Estimated by a model fitted to DFT

GeO2 (space group P3121), C(i) carrying total charge -2, α-quartz; estimated r2SCAN; long-range migration barrier: 1.77 eV
TiC, Ru_Ti-V_Ti pair, rock-salt; ML-predicted r2SCAN; activation energy for migration: 5.08 eV